# Approximate values from a learned model for known or invented materials (not simulated directly)

NdCr2O5 [Cmc2_1] was studied in ML-r2SCAN+U, where its ΔH_f equals -2.7 eV/atom.
Within ML-r²SCAN, K4ZrO4 [P-1] is found to have a m_h of 14 m₀.
the a-SiO2/a-HfO2 interface with Yb–Gd oxide interlayer (cation ratio 75:25) was studied in ML-r²SCAN (remark: a learned potential made the glass; this method failed a lab check; the HfO2 is largely crystalline), where its ΔVt equals -0.33 V.
MnGaFeGePd2Rh2 [I-4m2] was studied in ML-r²SCAN, where its intrinsic resistivity at 300 K equals 19 uOhm cm.